{"formula": "Al6P2Au8Se9S9", "sg": "P1, triclinic", "case": "neutral missing sulfur atom (v_S), μ_S at the S-rich limit", "xc": "ML-r²SCAN", "formation energy [eV]": 1.48}
{"formula": "AgS2", "sg": "Pa-3", "case": "neutral Ag vacancy, Ag-rich", "xc": "ML-r²SCAN+rVV10", "formation energy [eV]": 0.82}